A fitted model's guesses for materials that may not exist (not simulated directly).

With ML-r2SCAN+rVV10, we obtain for O5 Ru1 V1 (P2<sub>1</sub>/c, #14) an effective mass (holes) of 2.36 m0.
Calculations on O1 Rb3 S3 V1 (P-1, #2) with ML-r2SCAN meta-GGA yield an effective mass (holes) of 7.0 m0.
With ML-r2SCAN+U, we obtain for Mn2CoO5 (Cmce) an effective mass (holes) of 2.41 m0.
With ML-r2SCAN meta-GGA, we obtain for As6 Ba15 Mn2 O9 S3 (P-1, #2) an effective mass (holes) of 3.9 m0.
With ML-r2SCAN meta-GGA, we obtain for Cs2 Cu1 Fe1 H6 (P-3m1, #164) an effective mass (holes) of 11.6 m0.
Calculations on NdAgCl4 (C2/c) with ML-r2SCAN+rVV10 yield an effective mass (holes) of 2.92 m0.
Calculations on La2MnS4 (C2/m) with ML-r2SCAN+rVV10 yield an effective mass (holes) of 2.31 m0.
Calculations on Ba1 O6 Ta1 V1 (P2<sub>1</sub>, #4) with ML-r2SCAN+rVV10 yield an effective mass (holes) of 3.5 m0.
With ML-r2SCAN+U+rVV10, we obtain for F6 Fe2 V1 (P4<sub>2</sub>/mnm, #136) an effective mass (holes) of 23.0 m0.
Calculations on La1 O7 Os1 Pa1 (C2/m, #12) with ML-r2SCAN meta-GGA yield an effective mass (holes) of 6.3 m0.
Calculations on F5 Ga1 Sn1 (P2<sub>1</sub>/c, #14) with ML-r2SCAN+U yield an effective mass (holes) of 3.6 m0.
Calculations on Ag1 Br4 Li1 (C2/c, #15) with ML-r2SCAN+rVV10 yield an effective mass (holes) of 1.54 m0.
With ML-r2SCAN+rVV10, averaged at 300 K, we obtain for Ca3 O5 S2 Sn2 (I4/mmm, #139) an avg. m<sub>h</sub>* of 1.22 m0.
Calculations on RbGa3Te4 (Pbam) with ML-r2SCAN+rVV10 yield an effective mass (holes) of 0.69 m0.
Calculations on Sn3Ge9Bi8Te6Se18 (I-4m2) with ML-r2SCAN meta-GGA yield an effective mass (holes) of 0.44 m0.
Calculations on ordered SrSe<sub>0.2</sub>S<sub>0.8</sub> (I4/mmm, #139) with ML-r2SCAN, averaged at 300 K, over all directions yield an avg. m<sub>h</sub>* of 0.93 m0.
With ML-r2SCAN+rVV10, we obtain for SiAsSe (P2/m) an effective mass (holes) of 0.79 m0.
With ML-r2SCAN, averaged at 300 K, over all directions, we obtain for Ga1 H4 N1 O4 Si1 (Pna2<sub>1</sub>, #33) an avg. m<sub>h</sub>* of 10.1 m0.
Calculations on LaPr3Ti3O12 (Pc) with ML-r2SCAN meta-GGA yield an effective mass (holes) of 4.9 m0.
Calculations on Be1 Cs3 Cu2 H3 S7 Si1 (I4/mmm, #139) with ML-r2SCAN meta-GGA yield an effective mass (holes) of 2.88 m0.
Calculations on MnSn4Se5 (I4) with ML-r2SCAN meta-GGA yield an effective mass (holes) of 0.207 m0.
With ML-r2SCAN+rVV10, we obtain for N2 O6 Sn1 (P2<sub>1</sub>3, #198) an effective mass (holes) of 6.9 m0.
With ML-r2SCAN meta-GGA, we obtain for Ca2 O4 Si1 (Imma, #74) an effective mass (holes) of 2.65 m0.
With ML-r2SCAN+rVV10, we obtain for B1 Ba3 Cu7 S7 Se1 (I2<sub>1</sub>2<sub>1</sub>2<sub>1</sub>, #24) an effective mass (holes) of 1.13 m0.
Calculations on Hf1 O6 Sr2 Tc1 (Fm-3m, #225) with ML-r2SCAN meta-GGA yield an effective mass (holes) of 1.92 m0.
With ML-r2SCAN+rVV10, we obtain for Br3 Ce2 N1 (C2/m, #12) an effective mass (holes) of 23.8 m0.
With ML-HSE06 with spin-orbit coupling where it matters, averaged at 300 K, over all directions, we obtain for MgHfN2 (P3m1) (carriers: holes) a ⟨m<sub>h</sub>*⟩ (HSE06) of 0.83 m0.
With ML-r2SCAN meta-GGA, we obtain for Au1 C2 K1 O3 S3 (Amm2, #38) an effective mass (holes) of 1.46 m0.
Calculations on Mg4TeS3 (Pmm2) with ML-r2SCAN+rVV10, without spin-orbit coupling, averaged at 300 K, over all directions yield an avg. m<sub>h</sub>* of 0.84 m0.
With ML-r2SCAN+rVV10, we obtain for Cs2BaBr4 (I4/mmm) an effective mass (holes) of 3.10 m0.
With ML-r2SCAN meta-GGA, we obtain for Ca2 O4 Zr1 (C222, #21) an effective mass (holes) of 2.94 m0.
With ML-r2SCAN+U, we obtain for Al22 As2 Bi6 O47 (Immm, #71) an effective mass (holes) of 2.64 m0.